ML-HSE06 predicts that C6H7FN2O3Pb(100) surface (P2_1/c) (from the bulk band edges) has an ionization potential of 6.33 eV. ML-r2SCAN gives glassy 31Sc2O3–24Al2O3–29.5TiO2–15.5SiO2 (mol%) (remark: a learned potential made the glass) an estimated band gap including tail states of 3.34 eV. an ML model of a dielectric-dependent hybrid+SOC predicts that a SrGeO3/NaTaO3 heterostructure, strained to SrTiO3 (001) (remark: this method failed a lab check) has a valence band lineup (first layer measured from the second layer) of 0.50 eV. ML-r2SCAN predicts that As2Er2NiRh (P-6m2) has a heat of formation of -1.19 eV/atom. ML-HSE06 predicts that a tellurium atom occupying an arsenic lattice site in boron subarsenide (B6As) (remark: further charges may be stable) has a charge-state transition level (+/0) referenced to the VBM of 2.94 eV. ML-r²SCAN+rVV10 with HSE06 band edges gives a tetragonal ZrGeO4(112)/cubic InP(111)B junction a valence band lineup (film measured from the substrate) of -3.04 eV. ML-r²SCAN+rVV10 gives Ge2Se6Si3Te6(001) surface (P2_1/c) an ionization potential of 5.49 eV. ML-r²SCAN+rVV10 predicts that glassy Ge6Te82S12 (remark: a learned potential made the glass) has a formation energy E_f of 0.09 eV/atom. an ML model of a dielectric-dependent hybrid+SOC predicts that La0.5Bi0.5Al0.5Sc0.5O3/KNb0.5Sb0.5O3 on SrSnO3(001) (remark: this method failed a lab check) has a conduction band lineup (second layer measured from the first layer) of -0.47 eV. ML-r²SCAN+rVV10 gives KS4Ta (C2/c) a heat of formation of -1.06 eV/atom. an ML model of a learned potential gives melt-quenched amorphous Si0.83Ta0.12Al0.05O1.38N0.44 a ρ_mass of 3.17 g/cm3. ML-r2SCAN gives amorphous Ti64Ge32Al4 oxide (remark: a learned potential made the glass) a static k value of 17.2. ML-r2SCAN predicts that LaMg2Zn4InN6 (Pnma) has a heat of formation of -0.48 eV/atom. ML-HSE06 gives B10Br4F16Se (C2/c) an estimated bandgap of 3.75 eV. ML-r2SCAN gives melt-quenched amorphous Co65Sn15Fe20 (remark: a learned potential made the glass) a mass density ρ_m of 8.60 g/cm3. ML-r²SCAN+rVV10 predicts that BaBi5In3 (P6_3/mcm) has a modulus of rigidity of 8.1 GPa.